Surrogate-model predictions

ML-predicted r²SCAN+rVV10 predicts that a SrPd5(10-10) (P6/mmm)/Ta(110) (Im-3m) stack has a W_sep of 4.74 J/m^2.
ML-predicted r²SCAN+rVV10 predicts that R-3m Sb(0001) on Pmmn Cu3Sn(021) has a W_sep of 0.8 J/m^2.
ML-predicted r²SCAN+rVV10 gives a VTc(110) (Pm-3m)/Ag(100) (Fm-3m) stack a W_sep of 3.06 J/m^2.
ML-predicted r²SCAN+rVV10 gives a Ti2O(0001) (P-3m1)/LiNbO2(0001) (P6_3/mmc) stack (remark: this method failed a lab check: work of separation) a W_sep of 1.44 J/m^2.